Machine-learning estimates, not calculations

Q: What does ML-predicted r²SCAN+rVV10 give for the tetragonal ZnSiAs2(110)/rhombohedral RbDyS2(10-11) interface?
A: The work of separation is 0.52 J/m².

Q: What does ML-predicted r²SCAN+rVV10 give for P63/mmc Ti2AlN(0001) on P21 Te2O5(001) (remark: this method failed a lab check: work of separation)?
A: The work of separation is 3.98 J/m².

Task: estimate the ML-predicted r²SCAN+rVV10 result for the hexagonal BeO(0001)A/cubic SiC2N4(111) interface.
Answer: work of separation 1.19 J/m²

Task: estimate the ML-predicted r²SCAN+rVV10 result for the chalcopyrite CaGeN2(001)/monoclinic As2Te3(001) interface.
Answer: work of separation 0.74 J/m²

Q: What does ML-predicted r²SCAN+rVV10 give for the orthorhombic perovskite SrRuO3(100)/CsCl-type NdCd(100) interface?
A: The work of separation is 3.68 J/m².

Task: estimate the ML-predicted r²SCAN+rVV10 result for the cubic MgAg(110)/trigonal SiTe2(0001) interface.
Answer: work of separation 1.29 J/m²

Q: What does ML-predicted r²SCAN+rVV10 give for Pd(001) on LaInO3(100) (orthorhombic perovskite structure) (remark: this method failed a lab check: a work of adhesion's change between two substrates)?
A: The work of separation is 1.73 J/m².

Q: What does ML-predicted r²SCAN+rVV10 give for the L21 Co2FeAl(111)/cubic LaRh2(111) interface?
A: The work of separation is 3.07 J/m².

Q: What does ML-predicted r²SCAN+rVV10 give for the tetragonal NbPd3(101)/WC-type MoP(0001) interface?
A: The work of separation is 4.86 J/m².

Task: estimate the ML-predicted r²SCAN+rVV10 result for Pnma ZrGe(001) on Fddd TiSi2(111).
Answer: work of separation 2.16 J/m²

Task: estimate the ML-predicted r²SCAN+rVV10 result for the rhombohedral Ni3Se2(11-20)/orthorhombic AlInN2(100) [wurtzite (11-20)] interface (remark: this method failed a lab check: work of separation).
Answer: work of separation 2.58 J/m²

Task: estimate the ML-predicted r²SCAN+rVV10 result for Cmc21 Ca3Ti2O7(100) on Fm-3m Rb2S(110).
Answer: work of separation 0.41 J/m²

Task: estimate the ML-predicted r²SCAN+rVV10 result for the hexagonal V2AlC(10-10)/cubic Xe(111) interface (remark: this method failed a lab check: work of separation).
Answer: work of separation 0.15 J/m²

Task: estimate the ML-predicted r²SCAN+rVV10 result for the orthorhombic V2C(110)/ferroelectric orthorhombic ZrO2(100) interface (remark: this method failed a lab check: work of separation).
Answer: work of separation 2.81 J/m²

Task: estimate the ML-predicted r²SCAN+rVV10 result for the monoclinic NbSb2(001)/tetragonal Hf2Si(211) interface.
Answer: work of separation 3.17 J/m²

Q: What does ML-predicted r²SCAN+rVV10 give for the rhombohedral Zr3O(0001)/cubic Ni3Ge(111) interface?
A: The work of separation is 4.41 J/m².

Q: What does ML-predicted r²SCAN+rVV10 give for the orthorhombic NbB(111)/thortveitite-type In2Si2O7(010) interface (remark: this method failed a lab check: work of separation)?
A: The work of separation is 2.45 J/m².

Task: estimate the ML-predicted r²SCAN+rVV10 result for the MAX-phase Ti2AlN(0001)/orthorhombic BaZnOS(011) interface (remark: this method failed a lab check: work of separation).
Answer: work of separation 1.71 J/m²

Task: estimate the ML-predicted r²SCAN+rVV10 result for the hexagonal WSe2(0001)/orthorhombic MgB4(100) interface.
Answer: work of separation 0.45 J/m²

Q: What does ML-predicted r²SCAN+rVV10 give for the hexagonal LaGa2(10-12)/face-centered cubic Ag(111) interface?
A: The work of separation is 1.7 J/m².

Q: What does ML-predicted r²SCAN+rVV10 give for the cubic BP(100)/trigonal SnSe2(0001) interface?
A: The work of separation is 1.49 J/m².

Q: What does ML-predicted r²SCAN+rVV10 give for the orthorhombic Cu2GeTe3(010)/tetragonal CdSnP2(110) interface (remark: this method failed a lab check: work of separation)?
A: The work of separation is 1.19 J/m².

Task: estimate the ML-predicted r²SCAN+rVV10 result for I4/mmm Y2BiO2(101) on Pm-3m NdZn(110).
Answer: work of separation 1.54 J/m²

Task: estimate the ML-predicted r²SCAN+rVV10 result for I4/m Nb5Te4(110) on I41/amd Sn(101).
Answer: work of separation 0.69 J/m²